{"compound": "Sr2CuF6", "space_group": "Cmce", "method": "ML-r2SCAN", "me* [m_e]": 26}